A fitted model's guesses for known or invented materials

Compound; Symmetry; Case; Method; Remark; Result
BaSnxGe1−xO3 (x = 0.5)/LaScO3 heterojunction, (001) orientation, at the in-plane lattice constant of SrTiO3; -; -; an ML model of a dielectric-dependent hybrid + SOC; this method failed a lab check; conduction band offset E_c(LaScO3) − E_c(BaSn0.5Ge0.5O3) 3.9 eV
Fe3Co4Ir; P4/mmm; -; ML-r²SCAN; -; ħω_p 5.6 eV
Li6AlGaBi4; Cc; -; ML-r2SCAN+rVV10; -; heat of formation -0.4 eV/atom
non-crystalline Al–Ti–Si–W–O (15.9 at.% Al, 8.3 at.% Ti, 6.2 at.% Si, 4.2 at.% W and 65.4 at.% O); -; -; ML-r2SCAN+rVV10; a learned potential made the glass; modulus of elasticity 97 GPa
tetragonal Dy3ZrNi4B16; P4/nmm, no. 129; -; ML-r²SCAN; 4f levels left out; predicted band-gap energy 0.0 eV
cubic NaBr(100)/cubic Si(110) stack, fit 3; -; -; ML-r2SCAN+rVV10 with HSE06 band edges; -; valence band offset E_v(NaBr) − E_v(Si) -2.7 eV
rhombohedral ZnTiO3; R3c, no. 161; substitutional cobalt impurity at the zinc site (Co_Zn); ML-HSE06; further charges may be stable; donor level (+/0) above E_v 1.7 eV
orthorhombic Mg2Pd5SiB2; Pmc21, no. 26; (110) face; ML-r²SCAN; -; surface formation energy 1.4 J/m²
cubic ordered Mg0.25Cd0.75Sc; Im-3m, no. 229; -; ML-r2SCAN, from the Fermi surface; -; directionally averaged Drude plasma energy 3.3 eV
Sc2Si2O7; Fd-3m; Sb on Si's site; an ML model of the study of a defect (r2SCAN, against HSE06's band edges); further charges may be stable; E_form (mid-gap Fermi level, growth conditions favoring the defect) 1.1 eV
(Mo,Be)O_x-inserted amorphous SiO2/HfO2 (inserted cations: 75% Mo, 25% Be); -; -; ML-r²SCAN; "a learned potential made the glass; this method failed a lab check; the HfO2 is largely crystalline"; threshold-voltage change (ΔV_TH) -0.12 V
Zr6Sn2AsN3; C2/m; -; ML-r2SCAN+rVV10; -; ħω_p 3.8 eV
tetragonal FrCaP; P4/nmm, no. 129; -; ML-r2SCAN+rVV10; -; heat of formation -1.0 eV/atom
CaGe on top of GaN(0001); -; -; ML-r2SCAN with HSE06 band edges; this method failed a lab check; electron injection barrier 0.6 eV
monoclinic GaWMoO6; Pc, no. 7; -; ML-HSE06; -; high-frequency dielectric constant 6.0
trigonal HfS2(0001)/hexagonal LaSeF(10-12) stack; -; -; ML-r2SCAN+rVV10 with HSE06 band edges; -; valence band offset E_v(HfS2) − E_v(LaSeF) -1.2 eV